Read every value below as a machine-learned estimate of what the stated method would give, not as a calculation or measurement. Some random noise has been added.

Based on ML-predicted hybrid DFT (HSE06), the interstitial-to-cluster binding energy for diamond cubic elemental silicon (Fd3̄m, #227) containing S at an interstitial site attached to a vacancy decorated with one C on adjacent substitutional sites (remark: all defects neutral) is estimated at about 5.3 eV.
ML-predicted r2SCAN+rVV10 work of separation (relaxed separated slabs minus the joined interface, per unit area, with the impurity on its preferred side) for the Nb(110)/LaOCl(001) interface after the addition of 1.2e15 Cr atoms per square centimetre (remark: this method failed a lab check: a work of adhesion's change between two substrates): 1.0 J/m^2.
Note on the Ti2Pd/SiGe(100) heterointerface hosting an interstitial Cl atom (remark: an idealized interface): minimum segregation energy (interface minus semiconductor interior, at the most favourable site) with ML-predicted DFT (r2SCAN) is about -2.79 eV.
We consider interstitial Zn at the boundary between Ge(111) and a film of Sc (hcp) (remark: an idealized interface), for which the ML-predicted DFT (r2SCAN) dopant segregation energy (positive if the dopant prefers the semiconductor interior to every interface site) is about -3.64 eV.
Note that the ML-predicted hybrid DFT (HSE06) binding energy (positive means attraction) for neutral pair from neutral constituents for a zirconium-on-zinc substitution next to a lithium-on-indium substitution (Zr_Zn–Li_In) in InGaZnO₄ (P2/m, No. 10, chemically ordered alloy) is 3.7 eV.
Note that the ML-predicted DFT (r2SCAN) relaxed work of separation (impurity left on the energetically preferred surface) for an interface holding 6.9e14 atoms/cm² of S between In(101) and baddeleyite-structured HfO2(-111) (remark: not checked against measurements) is 0.39 J/m^2.
Modelling the Ni–Y complex (Ni<sub>i</sub>–Y<sub>Ge</sub>) in α-Ge with ML-predicted hybrid DFT (HSE06), one finds that the E<sub>b</sub> for neutral defects (energy cost of separating the pair) is 2.6 eV.
If ML-predicted hybrid DFT (HSE06) is used for a defect pair of a F interstitial and Sb-site N in gallium antimonide (GaSb), the resulting binding energy Eb for neutral pair from neutral constituents (> 0 is attractive) is 1.5 eV.
According to ML-predicted hybrid DFT (HSE06), the binding energy (neutral defects, isolated defects minus complex) for F on O's site next to interstitial Cl in wurtzite ZnO (P63mc) equals about 3.4 eV.
For the Se–S complex (Se<sub>Te</sub>–S<sub>Te</sub>) in CdTe, we find the ML-predicted hybrid DFT (HSE06) pairing energy (> 0 is attractive) for neutral defects to be 0.18 eV.
If you need the E_bind for neutral defects (energy released on pairing) for Y substituting for Ge adjacent to Hf substituting for Ge (YGe–HfGe) in zincblende SiGe (compositionally ordered alloy), ML-predicted hybrid DFT (HSE06) gives about 1.89 eV.
Next is the N_{Sb}–Te_{Sb} pair in zincblende GaSb, where ML-predicted hybrid DFT (HSE06) puts the association energy (energy released on pairing) for neutral defects at about 1.1 eV.
The segregation energy per atom (most stable interface position minus a position inside the semiconductor) that ML-predicted DFT (r2SCAN) assigns to C on a host lattice site at the interface of Si(100) with an overlayer of TaB2 (remark: an idealized interface) is -0.5 eV.
